Estimates, from a fitted model

Columns: ML-estimated band gap E_g [eV]; ML-estimated Debye temperature [K]
B4SBr4: 3.28, 157
AsN<sub>3</sub>Sr<sub>2</sub>: 2.73, 385
Nd2.2Ho0.8Fe5O12: 1.91, 474
Na<sub>0.75</sub>Li<sub>0.25</sub>CdN: 0.99, 362
Eu1.6Pr0.4GeO4: 2.34, 345
BaCuBiS3: 1.28, 224
Co<sub>0.38</sub>Fe<sub>2</sub>O<sub>4</sub>Zn<sub>0.62</sub>: 1.81, 534
RbPr2Sb3S8: 1.78, 217